Estimated by a model fitted to DFT

estimated r2SCAN gives diffusing P interstitials in the +5 charge state in MgO in Fm-3m (rock-salt) a rate-limiting migration barrier of 3.44 eV. ML-estimated HSE06 gives Mn migration by the interstitial mechanism in SiC in P63mc (4H, charge +1) a long-range migration barrier of 3.42 eV. ML-estimated HSE06 gives a single Ca atom replacing Si paired with a single Br atom replacing N at nearest-neighbour distance in beta-Si3N4 a binding energy (attraction positive) for Br_N(+2) + Ca_Si(0) → Br_N–Ca_Si(+2) of 1.71 eV. estimated HSE06 gives a complex of Nb in place of one Al atom and a N_i interstitial in alpha-Al2O3 in R-3c an association energy for Nb_Al(-2) + N_i(-1) → Nb_Al–N_i(-3) of 0.2 eV. ML-predicted HSE06 gives the Nb_Si-Sb_Si complex in α-quartz SiO2 a E_B (neutral) of 1.72 eV. surrogate HSE06 gives Re on Hf's site next to Ta on Hf's site in monoclinic HfO2 (remark: shallow levels aren't counted) a transition level for 0/-1 relative to the VBM of 4.75 eV. ML-estimated HSE06 predicts that a complex of Ga substituting for Si and substitutional Ta on the Si sublattice in silicon has a binding energy (Fermi level at mid-gap) of 0.74 eV. ML-estimated r2SCAN predicts that W_Y–V_Y pair in charge state -2 in Y2O3 in Ia-3 (bixbyite) has a diffusion barrier of 3.22 eV. ML-HSE06 gives the Cl_C-O_C complex in cubic diamond (C) an equilibrium binding energy at mid-gap of 6.03 eV. surrogate HSE06 gives In on Ga's site next to interstitial F in beta-Ga2O3 in C2/m a fixed-charge binding energy for In_Ga(0) + F_i(0) → In_Ga–F_i(0) of 0.13 eV. ML-estimated HSE06 predicts that the Ba-on-Zr substitution and interstitial F on neighbouring sites in monoclinic ZrO2 has a complex binding energy for total charge -3 of 0.47 eV. estimated HSE06 gives a single O interstitial and C on the O sublattice on neighbouring sites in bixbyite In2O3 in Ia-3 (remark: shallow levels aren't counted) a thermodynamic +5/+4 level above the valence band of 0.57 eV. estimated HSE06 gives carbon in place of one oxygen atom next to lanthanum substituting for scandium in cubic Sc2O3 in Ia-3 a pair binding energy (C_O(0) + La_Sc(0) → C_O–La_Sc(0)) of 0.51 eV. surrogate r2SCAN predicts that the +2 state of interstitial Ta in orthorhombic YF3 has an activation energy for migration of 1.7 eV. ML-predicted HSE06 predicts that the Ga_N-Hf_Ga pair in hexagonal GaN has a binding energy of the -1 complex of 1.3 eV. ML-estimated HSE06 predicts that magnesium on the calcium site next to selenium in place of one fluorine atom in fluorite CaF2 (remark: shallow levels aren't counted) has a 0/-1 charge-state transition energy above the VBM of 4.32 eV.